Surrogate-model predictions

NaCl(100) on Rb2Se3(010)
functional: ML-r²SCAN+rVV10
ideal work of separation (W_sep): 0.28 J/m2

YB6(110) on InS(100)
functional: ML-r²SCAN+rVV10
remark: this method failed a lab check: work of separation
ideal work of separation (W_sep): 1.13 J/m2

I4/mcm CuAl2(211) on Fm-3m ErSb(100)
functional: ML-r²SCAN+rVV10
ideal work of separation (W_sep): 1.42 J/m2

Nb3Si2(100) on CaBr2(100)
functional: ML-r²SCAN+rVV10
remark: this method failed a lab check: work of separation
ideal work of separation (W_sep): 0.74 J/m2

Rh(111) on cubic ZnS(110)
functional: ML-r²SCAN+rVV10
remark: this method failed a lab check: work of separation
ideal work of separation (W_sep): 1.8 J/m2

P4/mmm Sr2Nb5O9(001) on R-3m RbErS2(0001)
functional: ML-r²SCAN+rVV10
remark: this method failed a lab check: work of separation
ideal work of separation (W_sep): 0.38 J/m2

δ-NbN(100) on Ca3PN(100)
functional: ML-r²SCAN+rVV10
remark: this method failed a lab check: work of separation
ideal work of separation (W_sep): 1.38 J/m2

CuS(0001) on Li2Se(111)
functional: ML-r²SCAN+rVV10
remark: this method failed a lab check: work of separation
ideal work of separation (W_sep): 0.67 J/m2

FeAl3Si2(001) on V2GaC(0001)
functional: ML-r²SCAN+rVV10
ideal work of separation (W_sep): 4.09 J/m2

NbAs(001) on Mo2GaC(0001)
functional: ML-r²SCAN+rVV10
ideal work of separation (W_sep): 4.98 J/m2

Li2AgSb(100) on CaO(100)
functional: ML-r²SCAN+rVV10
ideal work of separation (W_sep): 0.88 J/m2

FeRh(100) on CdSiAs2(101)
functional: ML-r²SCAN+rVV10
remark: this method failed a lab check: work of separation
ideal work of separation (W_sep): 2.01 J/m2

β-W(100) on Ta2GaC(0001)
functional: ML-r²SCAN+rVV10
ideal work of separation (W_sep): 5.82 J/m2

Pnma YAlO3(100) on I4/mmm Ca2ZnN2(001)
functional: ML-r²SCAN+rVV10
ideal work of separation (W_sep): 0.9 J/m2

CrO2(110) on MgAg(110)
functional: ML-r²SCAN+rVV10
ideal work of separation (W_sep): 2.43 J/m2

TiH2(112) on Hf2S(0001)
functional: ML-r²SCAN+rVV10
ideal work of separation (W_sep): 2.65 J/m2

Hf5Si3(10-10) on NaRhO2(0001)
functional: ML-r²SCAN+rVV10
remark: this method failed a lab check: work of separation
ideal work of separation (W_sep): 0.86 J/m2

PaAs(100) on TaB(010)
functional: ML-r²SCAN+rVV10
ideal work of separation (W_sep): 3.38 J/m2

Pbam Ru5Si3(010) on R-3m KHoS2(0001)
functional: ML-r²SCAN+rVV10
remark: this method failed a lab check: work of separation
ideal work of separation (W_sep): 0.45 J/m2

Fm-3m HfN(100) on P212121 BaSiO3(001)
functional: ML-r²SCAN+rVV10
remark: this method failed a lab check: work of separation
ideal work of separation (W_sep): 1.08 J/m2

Pd13Te3(100) on Ca4Bi2O(001)
functional: ML-r²SCAN+rVV10
remark: this method failed a lab check: work of separation
ideal work of separation (W_sep): 1.79 J/m2

Cmcm ScSi(001) on Pa-3 PdAs2(110)
functional: ML-r²SCAN+rVV10
ideal work of separation (W_sep): 1.94 J/m2

Pt(001) on AlN(10−10) (wurtzite structure)
functional: ML-r²SCAN+rVV10
remark: this method failed its lab check
separation work: 3.04 J/m2

Be(0001) on MnO2(101)
functional: ML-r²SCAN+rVV10
remark: this method failed a lab check: work of separation
ideal work of separation (W_sep): 2.91 J/m2

Fm-3m Cu(100) on Pbcn CaNb2O6(100)
functional: ML-r²SCAN+rVV10
remark: this method failed a lab check: work of separation
ideal work of separation (W_sep): 0.39 J/m2

ZrSiS(001) on Al4C3(0001)
functional: ML-r²SCAN+rVV10
remark: this method failed a lab check: work of separation
ideal work of separation (W_sep): 0.47 J/m2

Pnma Na2S5(110) on Pnma LaScO3(001)
functional: ML-r²SCAN+rVV10
ideal work of separation (W_sep): 0.68 J/m2

P42/mnm IrO2(101) on P21212 Pd7Se4(010)
functional: ML-r²SCAN+rVV10
ideal work of separation (W_sep): 1.67 J/m2

P4132 Mo3Al2C(110) on P63/mmc NiAs(10-10)
functional: ML-r²SCAN+rVV10
ideal work of separation (W_sep): 2.78 J/m2

CuS(0001) on MoSe2(0001)
functional: ML-r²SCAN+rVV10
remark: this method failed a lab check: work of separation
ideal work of separation (W_sep): 0.54 J/m2

Ca(001)/N-terminated ε-TaN-structured TaN(11−21) interface
functional: ML-r²SCAN+rVV10
remark: this method has passed no lab check, and failed one on pairs that react
separation work: 2.41 J/m2

CoSi(110) on Al(110)
functional: ML-r²SCAN+rVV10
ideal work of separation (W_sep): 2.4 J/m2